These calculated values have been blurred a little, so none is exact

formula & space group & case & theory & remark & result \\
\hline
Y$_3$Al$_5$O$_{12}$ & Ia$\bar{3}$d & diffusion of interstitial vanadium, garnet, q=+2, unpaired electrons: 3 & approximate r²SCAN & - & barrier to long-range migration in three dimensions 1.02 eV \\
ZrO$_2$ & P2$_1$/c & vacancy-mediated Ga diffusion on the Zr sublattice, monoclinic, q=-5 & approximate r²SCAN & The guest and the vacancy have formal charges of one sign, so they may repel, and be kept together only by the definition & E$_m$ along [0 1 0] 2.39 eV \\
GaP & F-43m & Hf migration by the vacancy mechanism, zinc-blende, on Ga's site, paired with a vacancy of Ga, charge -2 & approximate HSE & - & barrier to long-range migration in three dimensions 2.31 eV \\
SiGe & F-43m & Sn migration by the interstitial mechanism, ordered zinc-blende, charge 0 & approximate r²SCAN & - & barrier to long-range migration in three dimensions 1.1 eV \\
Au & Fm$\bar{3}$m & vacancy-mediated Mo diffusion on the Au sublattice, fcc & approximate r²SCAN & - & barrier to long-range migration in three dimensions 0.88 eV \\
BN & P6$_3$/mmc & diffusion of interstitial Au, hexagonal, q=+1 & approximate HSE & - & (0 0 1) in-plane migration barrier 0.26 eV \\
Al$_2$O$_3$ & C2/m & vacancy-mediated Be diffusion on the Al sublattice, θ-phase, q=-4 & approximate HSE & The guest and the vacancy have formal charges of one sign, so they may repel, and be kept together only by the definition & E$_m$ along [0 1 0] 2.57 eV \\
C & Fd$\bar{3}$m & diffusion of interstitial Ca, diamond-cubic, q=+2, unpaired electrons: 2 & approximate r²SCAN & In r2SCAN a form with the displaced host atom further from the guest, or the host further rearranged, lies up to 0.6 eV below the lowest compact form; If the spin changes on the way, to 0 unpaired electrons, the barrier in r2SCAN could be as low as 2.29 eV, or lower if opposite spins part; If the spin changes on the way, to 0 unpaired electrons, the barrier in HSE06 could be as low as 2.50 eV, or lower if opposite spins part & barrier to long-range migration in three dimensions 2.39 eV \\
Sc$_2$O$_3$ & Ia$\bar{3}$ & diffusion of interstitial Cu, bixbyite, q=+2, unpaired electrons: 1 & approximate HSE & - & barrier to long-range migration in three dimensions 0.6 eV \\
BeO & P6$_3$mc & vacancy-mediated F diffusion on the O sublattice, wurtzite, q=+1 & approximate HSE & At the highest saddle the closed shell isn't the lowest electronic state & (0 0 1) in-plane migration barrier 4.75 eV \\
SiC & P6$_3$mc & vacancy-mediated O diffusion on the C sublattice, 4H, q=+2 & approximate r²SCAN & - & (0 0 1) in-plane migration barrier 4.45 eV \\
Co & P63/mmc & Ta migration by the vacancy mechanism, hcp, on Co's site, paired with a vacancy of Co & approximate r²SCAN & - & barrier to long-range migration in three dimensions 0.61 eV \\
YOF & R$\bar{3}$m & vacancy-mediated B diffusion on the Y sublattice, rhombohedral, q=-3 & approximate HSE & The lowest form's or the saddle's largest moves, in the smaller cell and then in HSE06, add up to over 0.8 Å, so HSE06's value is less sure & (0 0 1) in-plane migration barrier 2.74 eV \\